Estimated by a model fitted to DFT

ML-HSE06 gives Mo migration by the interstitial mechanism in Si2N2O (space group Cmc21) (orthorhombic, charge +1) a migration barrier of 0.54 eV. ML-predicted r2SCAN gives Zr migration by the interstitial mechanism in GaAs (space group F-43m) (zinc-blende, charge 0) a migration barrier of 1.62 eV.